Output of a DFT surrogate for known or invented materials

According to ML-r2SCAN+rVV10, hexagonal Si3N4(11-20)/Heusler Co2MnSn(100), coincidence cell 2 (remark: this method failed a lab check) has a work of interfacial separation of 3.59 J m-2. According to ML-r2SCAN+rVV10, hexagonal TaS2(0001)/cubic SnF3(100) (remark: this method failed a lab check) has a work of interfacial separation of 0.17 J m-2. According to ML-r2SCAN+rVV10, cubic BaSe(100)/cubic HfN(100) (remark: this method failed a lab check) has a work of interfacial separation of 0.79 J m-2. At the ML-r2SCAN+rVV10 level, tetragonal SrS2(112)/tetragonal K2MgH4(001) (remark: this method failed a lab check) shows a work of interfacial separation of 0.49 J m-2. According to ML-r2SCAN+rVV10, orthorhombic GeAsSe(001)/cubic Si(100) (remark: this method failed a lab check) has a work of interfacial separation of 0.93 J m-2. At the ML-r2SCAN+rVV10 level, tetragonal Mn2Au(001)/half-Heusler NbFeSb(100) (remark: this method failed a lab check) shows a work of interfacial separation of 3.02 J m-2. At the ML-r2SCAN+rVV10 level, antifluorite Na2Te(111)/orthorhombic As2SO6(001) (remark: this method failed a lab check) shows a work of interfacial separation of 0.29 J m-2. According to ML-r2SCAN+rVV10, orthorhombic Bi2S3(100)/orthorhombic PtO2(010), coincidence cell 3 (remark: this method failed a lab check) has a work of interfacial separation of 1.24 J m-2. At the ML-r2SCAN+rVV10 level, cubic ZnS(110)/trigonal CaO2H2(0001) (remark: this method failed a lab check) shows a work of interfacial separation of 0.26 J m-2. At the ML-r2SCAN+rVV10 level, Cmcm TiSi2(010) on P63/mmc Al5C3N(0001) (remark: this method failed a lab check) shows a work of interfacial separation of 1.43 J m-2. According to ML-r2SCAN+rVV10, hexagonal CuAlO2(10-10)/cubic PbSe(111) (remark: this method failed a lab check) has a work of interfacial separation of 0.33 J m-2. According to ML-r2SCAN+rVV10, hexagonal Mg(0001)/trigonal CaMg2As2(10-11) (remark: this method failed a lab check) has a work of interfacial separation of 0.61 J m-2.